Machine-learning estimates, not calculations

Within ML-predicted HSE06, Lu in interstitial configuration in charge state +3 in Y2O3 [Ia-3] (bixbyite) is found to have a migration barrier of 1.92 eV.
Within surrogate HSE06, the F_i defect and a vacancy on the Ga sublattice on neighbouring sites in zinc-blende GaAs [F-43m] (remark: shallow levels aren't counted) is found to have an energy of the +1/0 transition below the conduction band bottom of 1.33 eV.
The Zr_Al substitutional defect immediately neighbouring In occupying one Al site in α-Al2O3 was studied in estimated HSE06 (remark: shallow levels aren't counted), where its transition level below conduction band (0/-1) equals 1.57 eV.
Within estimated HSE06, the Se_S-W_i pair in 2H-WS2 [P63/mmc] is found to have an association energy for Se_S(0) + W_i(0) → Se_S–W_i(0) of 0.02 eV.
Within ML-estimated r2SCAN, interstitial Nb diffusion in MoS2 [P63/mmc] (bulk 2H, charge 0) is found to have a migration barrier of 1.45 eV.
Within ML-predicted HSE06, a nearest-neighbor pair of substitutional sodium on the magnesium sublattice and a Mn_Mg substitution in rock-salt MgO is found to have a Fermi-level-dependent binding energy at mid-gap of 0.02 eV.
Within estimated HSE06, Se(N) diffusing via V(N) with charge +2 in BN (hexagonal) is found to have a migration enthalpy of 5.76 eV.
Ca in place of one Si atom paired with Re on the Si site in α-quartz SiO2 was studied in ML-estimated HSE06 (remark: shallow levels aren't counted), where its +2/+1 ionization level above the VBM equals 1.26 eV.
Within ML-estimated HSE06, a F atom occupying an O site next to an extra, interstitial Mn atom in monoclinic ZrO2 is found to have a binding energy in the neutral charge state of 0.91 eV.
The nearest-neighbour pair of the Cu interstitial and Li at an interstitial site in Si-I was studied in ML-estimated HSE06, where its charge-conserving binding energy for Cu_i(0) + Li_i(+1) → Cu_i–Li_i(+1) equals 0.2 eV.
N on O's site next to Te on O's site in monoclinic HfO2 was studied in surrogate HSE06, where its binding energy (positive if they attract) (N_O(-1) + Te_O(-2) → N_O–Te_O(-3)) equals 0.03 eV.
Within estimated HSE06, indium in place of one tin atom paired with strontium replacing a tin atom in rutile SnO2 [P42/mnm] (remark: shallow levels aren't counted) is found to have a (-2/-3) level measured from the valence band maximum of 1.94 eV.